Surrogate-model predictions

At the ML-predicted HSE06 level, a nearest-neighbor pair of Ge at a Si site and F on the Si site in 3C-SiC shows a pair binding energy at total charge +3 of 0.04 eV. According to estimated HSE06, Ca on Hf's site next to interstitial Ni in monoclinic HfO2 [P21/c] has a binding energy evaluated at mid-gap of 0.97 eV.